This document contains no calculations or measurements, only machine-learned estimates of what each named method would give. Some random noise has been added.

This section concerns an extra Sc atom between lattice sites at an interface site in the Zr3Si2 (U3Si2 type)/Ge (110) stack (remark: an idealized interface), whose interface segregation energy in surrogate DFT-r2SCAN is about -2.17 eV.
Density functional theory with surrogate DFT-r2SCAN puts the best-site segregation energy for the Au_i defect in the interfacial region of a-Lu0.8Ti0.2O1.6/Si (001) (remark: an idealized interface; a learned potential made the glass) at -1.2 eV.
The surrogate DFT-r2SCAN value of the segregation energy for one Nb atom in an interstitial position at the buried interface of ErSi-covered Ge (110) (remark: an idealized interface) is -2.6 eV.
Modelling a single Sc interstitial at an interface site in the TaNi2Ga/Si (110) stack (remark: an idealized interface) with surrogate DFT-r2SCAN, one finds that the segregation energy (minimum dopant energy over interface sites minus its energy within the semiconductor) is -2.7 eV.
The value we adopt for the surrogate DFT-r2SCAN interfacial segregation energy of a single Mn interstitial sitting between the Pt2Ge film and the Si (001) surface (remark: an idealized interface) is -1.6 eV.
Within surrogate DFT-r2SCAN, the segregation energy (energy change on moving the dopant from inside the semiconductor to its most stable interface site) for B substituting for Si sitting between the Ni3Ge film and the Si (111) surface (remark: an idealized interface) comes to -0.3 eV.
Based on surrogate DFT-r2SCAN, the segregation energy (negative when the best interface site is more stable than a site inside the semiconductor) for the Hf_i defect at the interface of a-Y0.6B0.4O1.5 on Si (001) (remark: an idealized interface; a learned potential made the glass) is estimated at -1.3 eV.
